Machine-learned estimates follow: all values approximate what the named method would give, and none is a calculation or measurement. Some random noise has been added.

At the ML-estimated DFT-HSE06 level, the complex binding energy (> 0 is attractive) for neutral pair from neutral constituents for Cu on Sc's site next to Re on Sc's site in cubic Sc2O3 (Ia-3) is about 1.4 eV.
Within ML-estimated DFT-r2SCAN, the best-site segregation energy for an interstitial hafnium atom at the Pd5B2/Si (001) interface (remark: an idealized interface) comes to -3.4 eV.
The short answer is that the ML-estimated DFT-HSE06 complex binding energy for neutral pair from neutral constituents (energy released on pairing) for P on the Ge site paired with Cr on the Si site in zincblende SiGe (an ordered alloy) is about 1.5 eV.
The ML-estimated DFT-HSE06 data give the binding energy of the complex for neutral pair from neutral constituents (> 0 is attractive) for the Al_Ge–W_i complex in diamond-cubic Ge as 1.5 eV.
This section concerns one copper atom in an interstitial position in the interfacial region of NiSi2 (fluorite type)/SiGe (110) (remark: an idealized interface), whose interfacial dopant segregation energy in ML-estimated DFT-r2SCAN is about -1.1 eV.
Evaluating the binding energy (positive if they attract) (between neutral defects) for a nearest-neighbor Hf_Si–Nb_i pair in zincblende SiGe (an ordered alloy) with ML-estimated DFT-HSE06 gives about 0.93 eV.
In this work, the bulk-to-interface segregation energy for tin at a site normally held by Si at the interface between NiGe and SiGe (001) (remark: an idealized interface) at the ML-estimated DFT-r2SCAN level is about -0.42 eV.
Using ML-estimated r2SCAN+rVV10, we find that the relaxed film-substrate work of separation for TiN (001) in contact with Mo-terminated Mo2B (001) across an interface containing manganese at a dose of 8.2e14 cm^-2 (remark: this method has passed no lab check, and failed one on pairs that react) is 3.6 J m-2.
